Properties predicted by machine learning.

| Formula | Space group | Case | Method | Remark | Result |
|---|---|---|---|---|---|
| PdBa₂P₂O₇ | No. 15 | evaluated at temperature T = 300 K | ML-DFT-r2SCAN | - | frequency below which heat is carried (90%) 130 cm-1 |
| TaCoAl | F-43m | - | ML-DFT-r2SCAN | - | elastic constant (C44) 91.4 GPa |
| Cs2MgCr3F14 | Pmm2 | - | ML-r2SCAN+U+rVV10 | - | largest atomic moment 2.29 μB |
| Pt₂PdCa₂ | No. 71 | - | ML-DFT-r2SCAN | probably metallic, and in good metals electrons carry most of the heat | minimum lattice thermal conductivity 0.572 W/(m K) |